compound & symmetry & theory & elastic constant C$_{66}$ [GPa] \\
\hline
O$_4$PtSr$_2$ & #55 & ML-r2SCAN meta-GGA & 49 \\
CaNi$_4$O$_8$ & #6 & ML-r2SCAN+U & 73 \\
La$_2$OS$_2$ & #72 & ML-r2SCAN+rVV10 & 31 \\
Cl$_3$F$_2$K$_2$Sb & #2 & ML-r2SCAN+rVV10 & 10 \\
FRuSbY & #129 & ML-r2SCAN meta-GGA & 73 \\
CuRh$_5$Sc$_6$ & #71 & ML-r2SCAN meta-GGA & 50 \\
Ga2NbIn & P4/mmm & ML-r2SCAN meta-GGA & 81 \\
Ba2CaZn3 & Cmmm & ML-r2SCAN meta-GGA & 15 \\